Estimated by a model fitted to DFT

According to ML-predicted r²SCAN+rVV10, ErMg(110) grown on Lu2WO6(001) (remark: this method failed a lab check: work of separation) has a work of separation (WoS) of 2.9 J m⁻².

At the ML-predicted r²SCAN+rVV10 level, Cmcm CaAg(001) on Fd-3m Si(110) (remark: this method failed a lab check: work of separation) shows a work of separation (WoS) of 2.3 J m⁻².

According to ML-predicted r²SCAN+rVV10, iron(111) grown on BaMg2Sb2(0001) (remark: this method failed a lab check: work of separation) has a work of separation (WoS) of 2 J m⁻².

According to ML-predicted r²SCAN+rVV10, lutetium monosulfide (100) grown on LaPt2(100) has a work of separation (WoS) of 2.3 J m⁻².

According to ML-predicted r²SCAN+rVV10, Nb3Pt(111) grown on calcium chromate (100) (remark: this method failed a lab check: work of separation) has a work of separation (WoS) of 3.2 J m⁻².

According to ML-predicted r²SCAN+rVV10, Pm-3m PrCd(110) on P-6m2 TaN(10-10) has a work of separation (WoS) of 2.2 J m⁻².

According to ML-predicted r²SCAN+rVV10, P-3m1 SrZn2P2(10-11) on Amm2 BaTiO3(100) has a work of separation (WoS) of 1.2 J m⁻².

According to ML-predicted r²SCAN+rVV10, Ta2Ni(101) grown on hafnium(10-10) has a work of separation (WoS) of 4.5 J m⁻².

According to ML-predicted r²SCAN+rVV10, Mn2Au(001) grown on tantalum nitride (11-20) [P-62m] has a work of separation (WoS) of 2.9 J m⁻².

At the ML-predicted r²SCAN+rVV10 level, scandium antimonide (100) grown on NdPt2(100) shows a work of separation (WoS) of 2 J m⁻².

According to ML-predicted r²SCAN+rVV10, tantalum hemicarbide (01-11) grown on Ba4As2O(101) (remark: this method failed a lab check: work of separation) has a work of separation (WoS) of 1.1 J m⁻².

According to ML-predicted r²SCAN+rVV10, Ccce AuSn4(001) on P42/nmc Nb4O5(201) has a work of separation (WoS) of 1.2 J m⁻².